Estimates from a network trained on simulations for real and hypothetical materials (not first-principles results)

With ML-r²SCAN, we obtain for Lu4Sc14Be3Ge7O37 (Fddd) a bulk modulus B0 of 133 GPa.
With ML-r²SCAN, we obtain for Ca2Sc2F7 (C2/m) a bulk modulus B0 of 69 GPa.
Calculations on Th3B2C3 (I2_12_12_1) with ML-r²SCAN yield a bulk modulus B0 of 141 GPa.
With ML-r²SCAN, we obtain for Ba4GeBi (P4/mmm) a bulk modulus B0 of 22 GPa.